These calculated values have been blurred a little, so none is exact.

The approximate PBE0 result for the association energy for Fe_{Ga}× + S_{O}•••• ⇌ (Fe_{Ga}-S_{O})•••• (positive if bound) of a complex of a Fe atom occupying a Ga lattice site and a S atom occupying an O lattice site in β-Ga₂O₃ (remark: Fe_Ga–S_O(+4) may not be converged; S_O(+4) may not be converged; the host may rearrange around S_O(+4)) is about -0.27 eV.
We report the approximate r²SCAN (VASP, relaxed, spin orbit: False) dopant segregation energy referenced to the bulk for As_Si at the a-Pt₀.₅₀Si₀.₅₀/Si contact (plane 2, site 1, 4 Si neighbours, sample 2) as -1.0 eV.
For a system consisting of migration of the Mg interstitial in Al₂O₃ (C2/m, θ-phase, q=+2), the approximate r2SCAN diffusion barrier in the (2 0 1̄) plane (upper limit) is about 0.8 eV.
For W-vacancy-assisted migration of W-site vanadium in W (Im3̄m, bcc), the impurity-vacancy binding energy (positive for attraction) at the approximate r2SCAN level of theory is -0.1 eV.
The short answer is that the approximate HSE06 partition energy in Si₀.₅Ge₀.₅ relative to Ge for interstitial H at the Si₀.₅Ge₀.₅/Ge(001) interface (areal density 1.55 × 10¹⁴ cm⁻²) (remark: the alloy is an ordered stand-in) is about -0.15 eV.
Turning to Ir-vacancy-assisted migration of Ir-site In in Ir (Fm3̄m, fcc), the approximate r2SCAN energy barrier for three-dimensional migration amounts to 2.40 eV.
Result for a complex of an Y atom occupying an Al lattice site and H in an interstitial position in α-Al₂O₃, approximate HSE06 level, metastable charge-state transition level (-/0) under the CBM: about 3.68 eV.
